Predictions of a model fitted to DFT for possibly hypothetical materials (not simulated directly):

When La5O12V2 in C2, No. 5 is calculated with ML-r2SCAN+U, the elastic constant C66 is 54.6 GPa.
We ran ML-DFT (r2SCAN) on Si2UW in Cmcm, No. 63 and found that its elastic constant C66 is 82.4 GPa.